Machine-learning estimates, not calculations

| Crystal | Theory | Remark | Work of separation [J/m²] |
|---|---|---|---|
| P-6m2 TaN(10-10) on Im-3m Fe(110) | ML-predicted r2SCAN+rVV10 | - | 3.3 |
| Pm-3m NdCd(110) on Immm Sr2PdO3(001) | ML-predicted r2SCAN+rVV10 | this method failed a lab check: work of separation | 1.5 |
| P4/mbm Ta3B2(110) on P63/mmc Cr2AlC(0001) | ML-predicted r2SCAN+rVV10 | - | 5.3 |
| iron rhodium (111)/tantalum monoboride (001) junction | ML-predicted r2SCAN+rVV10 | - | 4.7 |